Estimates from a network trained on simulations for real and hypothetical materials

ML-DFT (r2SCAN) predicts that an olivine-type sodium tetrachlorozincate(100) slab has a VBM depth below vacuum of 7.46 eV.